README: all listed values are machine-learned estimates of what the stated method would give and should not be cited as calculations or measurements. Some random noise has been added.

According to ML-predicted r2SCAN, the relaxed film-substrate work of separation for the Cu(111)/TeO2(101) (paratellurite structure) boundary decorated with S at an areal density of 10.4 nm^-2 (remark: not checked against measurements) equals 0.1 J/m2.
We report the ML-predicted r2SCAN relaxed film-substrate work of separation for MoB2(10-14) (rhombohedral MoB2 structure) coated with Cu(111), with an amount of S equivalent to 0.17 ML at the boundary (remark: not checked against measurements) as about 1.2 J/m2.
The short answer is that the ML-predicted r2SCAN relaxed work of separation (impurity left on the energetically preferred surface) for the Ru(0001)/baddeleyite-type HfO2(-111) stack with a sheet density of 9.2e14 S atoms per cm² between the layers (remark: not checked against measurements) is 0.2 J/m2.
As for the Al(111)/LaB6(111) (calcium hexaboride structure) junction incorporating F at 0.62 monolayer coverage (remark: not checked against measurements), the relaxed work of separation (impurity left on the energetically preferred surface) with ML-predicted r2SCAN comes out at 0.4 J/m2.
Turning to a layer of Re(0001) on a substrate of rock salt-type NbN(001) with P impurities at 4.1e14 cm⁻² sandwiched between them (remark: this method has passed no lab check, and failed one on pairs that react), the ML-predicted r2SCAN+rVV10 relaxed work of adhesion amounts to 1.5 J/m2.
Checked the ML-predicted r2SCAN relaxed interfacial work of separation for Ag(111) deposited over an amount of C equivalent to 0.31 ML on HfSi(111) (FeB structure) (remark: not checked against measurements) and got 1.50 J/m².
The value we adopt for the ML-predicted r2SCAN relaxed interfacial work of separation of the Al3Sc(111)/B-ended VB2(0001) (aluminium diboride structure) stack with a sheet density of 1.0e15 N atoms per cm² between the layers (remark: not checked against measurements) is 0.6 J/m2.
Entry for a layer of Pb(001) on a substrate of Mo2C(111) (ζ-Fe2N structure) with Cl at a coverage of 0.83 ML sandwiched between them (remark: not checked against measurements): ML-predicted r2SCAN film-substrate work of separation (including relaxation, with the impurity remaining on the surface where it is more stable) = 0.13 J/m2.
The ML-predicted r2SCAN value of the work of separation (relaxed separated slabs minus the joined interface, per unit area, with the impurity on its preferred side) for Sb(0001)/Ta-ended ε-Fe2N-type Ta2N(0001) with an amount of Mn equivalent to 1.00 ML between film and substrate (remark: not checked against measurements) is about 2.7 J/m².
The short answer is that the ML-predicted r2SCAN relaxed work of adhesion for the Sn(100)/Hf-ended orthorhombic perovskite-type SrHfO3(101) interface after the addition of 1.4e15 atoms/cm² of B (remark: not checked against measurements) is 0.8 J/m2.
For W(110) on Hf-ended orthorhombic perovskite-type SrHfO3(101) with 1.5e14 P atoms per square centimetre trapped beneath the film (remark: this method failed a lab check: a work of adhesion's change between two substrates), the interfacial work of separation (both surfaces relaxed, impurity retained by the one that binds it more strongly) expected from ML-predicted r2SCAN+rVV10 is 1.7 J/m².
[ML-predicted r2SCAN+rVV10] The relaxed separation work for Fe(110) on rutile-type ZnF2(110) with 9.7e14 atoms/cm² of Mg trapped beneath the film (remark: this method failed a lab check: a work of adhesion's change between two substrates) is 0.9 J/m2.
System: Au(111) bonded to K-ended cubic perovskite-type KMgF3(001) with O at an areal density of 5.3 nm^-2 in between (remark: this method failed a lab check: a work of adhesion's change between two substrates); functional: ML-predicted r2SCAN+rVV10; separation energy per unit area (after relaxation, impurity kept on the side that minimizes the energy): 0.42 J/m2.
Estimated work of separation (relaxed, with the impurity staying on whichever surface gives the lower energy) for a layer of Y(0001) on a substrate of Mo-ended Mo2B(001) (CuAl2 structure) with P at 0.75 monolayer coverage sandwiched between them (remark: not checked against measurements) (ML-predicted r2SCAN): about 2.65 J/m².
For the Au(001)-on-O-ended PtCoO2(0001) (delafossite structure) interface carrying C at 4.9 atoms per nm² (remark: this method has passed no lab check, and failed one on pairs that react), the work of separation at the ML-predicted r2SCAN+rVV10 level of theory is 2.21 J/m².
